ML estimates for real and hypothetical materials (not first-principles results):

P2_13 CoSi(100)/Fm-3m HoS(100) interface
functional: ML-r²SCAN+rVV10
remark: this method failed a lab check
work of separation (WoS): 2.08 J/m2

P-1 Ca2V2O7(001)/Amm2 BaTiO3(100) interface
functional: ML-r²SCAN+rVV10
remark: this method failed a lab check
work of separation (WoS): 1.29 J/m2

Fm-3m LiBr(100)/Pm-3m TmTl(111) interface
functional: ML-r²SCAN+rVV10
remark: this method failed a lab check
work of separation (WoS): 0.60 J/m2

Pna2_1 BiInO3(100)/P4/mmm PdHg(110) interface
functional: ML-r²SCAN+rVV10
remark: this method failed a lab check
work of separation (WoS): 1.01 J/m2

Pa-3 ZnSe2(100) on Fm-3m RbCl(100)
functional: ML-r²SCAN+rVV10
remark: this method failed a lab check
work of separation (WoS): 0.24 J/m2

P6_3/mmc Nb2AlC(0001)/P6_3mc InN(0001)A interface
functional: ML-r²SCAN+rVV10
remark: this method failed a lab check
work of separation (WoS): 4.45 J/m2

R-3m RbTbS2(10-14)/I-42d CuGaS2(101) interface
functional: ML-r²SCAN+rVV10
remark: this method failed a lab check
work of separation (WoS): 0.60 J/m2

P4/mmm TaRu(101) on R-3m Bi2Se3(0001)
functional: ML-r²SCAN+rVV10
remark: this method failed a lab check
work of separation (WoS): 2.07 J/m2

Cmcm Nb2B3(010)/Fd-3m C(100) interface
functional: ML-r²SCAN+rVV10
remark: this method failed a lab check
work of separation (WoS): 5.09 J/m2

P4/nmm PbBrF(001)/I-4 Cu2ZnGeTe4(001) interface
functional: ML-r²SCAN+rVV10
remark: this method failed a lab check
work of separation (WoS): 0.29 J/m2

Pm-3m PdCu3(110)/Fm-3m ZrO2(110) interface
functional: ML-r²SCAN+rVV10
remark: this method failed a lab check
work of separation (WoS): 1.78 J/m2

Fm-3m Pt(110)/R-3m Bi(01-12) interface
functional: ML-r²SCAN+rVV10
remark: this method failed a lab check
work of separation (WoS): 2.79 J/m2

Fm-3m NaCl(110)/P6_3/mmc MoS2(0001) interface
functional: ML-r²SCAN+rVV10
remark: this method failed a lab check
work of separation (WoS): 0.23 J/m2

P6/mmm ZrB2(0001)/Pnma YScO3(001) interface
functional: ML-r²SCAN+rVV10
remark: this method failed a lab check
work of separation (WoS): 2.72 J/m2

I-43d Bi4Ge3O12(110)/Fm-3m ZrO2(110) interface
functional: ML-r²SCAN+rVV10
remark: this method failed a lab check
work of separation (WoS): 1.60 J/m2

P-3m1 PtSe2(0001)/Fm-3m Na2Te(110) interface
functional: ML-r²SCAN+rVV10
remark: this method failed a lab check
work of separation (WoS): 0.27 J/m2

Pnma Ir3Si4(100)/C2/m BiSe2(100) interface
functional: ML-r²SCAN+rVV10
remark: this method failed a lab check
work of separation (WoS): 1.94 J/m2

R-3m Ti8C5(0001)/P-3m1 PdTe2(0001) interface
functional: ML-r²SCAN+rVV10
remark: this method failed a lab check
work of separation (WoS): 3.04 J/m2

Fm-3m Xe(110)/P6_3/m Si3N4(10-10) interface
functional: ML-r²SCAN+rVV10
remark: this method failed a lab check
work of separation (WoS): 0.19 J/m2

F-43m ZnTe(100)/Pnma LaYO3(100) interface
functional: ML-r²SCAN+rVV10
remark: this method failed a lab check
work of separation (WoS): 0.87 J/m2

P3_121 GeO2(10-10)/Fm-3m CaF2(111) interface
functional: ML-r²SCAN+rVV10
remark: this method failed a lab check
work of separation (WoS): 1.29 J/m2

P2_1/c HfO2(10-1)/R-3m Ba3V2O8(01-15) interface, coincidence cell 2
functional: ML-r²SCAN+rVV10
remark: this method failed a lab check
work of separation (WoS): 1.59 J/m2

Pnnm CaCl2(010)/Fd-3m C(100) interface
functional: ML-r²SCAN+rVV10
remark: this method failed a lab check
work of separation (WoS): 0.51 J/m2

P63/mmc MoS2(0001) on P-3m1 CaMg2Sb2(0001)
functional: ML-r²SCAN+rVV10
remark: this method failed a lab check
work of separation (WoS): 0.43 J/m2

I4/mmm NbPd3(001)/P4_2/mnm CoGa3(100) interface
functional: ML-r²SCAN+rVV10
remark: this method failed a lab check
work of separation (WoS): 3.85 J/m2

R3m InSe(0001)/P312 SrGeTeO6(0001) interface
functional: ML-r²SCAN+rVV10
remark: this method failed a lab check
work of separation (WoS): 0.25 J/m2

Fd-3m ScNi2(111)/Fd-3m Si(111) interface
functional: ML-r²SCAN+rVV10
remark: this method failed a lab check
work of separation (WoS): 3.77 J/m2

Cc Cu2SiS3(010)/F-43m ZnTe(110) interface
functional: ML-r²SCAN+rVV10
remark: this method failed a lab check
work of separation (WoS): 0.28 J/m2

Pm-3n Nb3Au(100) on Fddd BaAu2P4(001)
functional: ML-r²SCAN+rVV10
remark: this method failed a lab check
work of separation (WoS): 3.39 J/m2

Fm-3m NaCl(100)/F-43m GaN(100) interface
functional: ML-r²SCAN+rVV10
remark: this method failed a lab check
work of separation (WoS): 0.86 J/m2

P-6m2 WC(10-10)/Pm-3m CsHgF3(100) interface, coincidence cell 2
functional: ML-r²SCAN+rVV10
remark: this method failed a lab check
work of separation (WoS): 1.37 J/m2

Immm RbO(001)/Fd-3m TiW(100) [bcc (100)] interface, coincidence cell 3
functional: ML-r²SCAN+rVV10
remark: this method failed a lab check
work of separation (WoS): 0.38 J/m2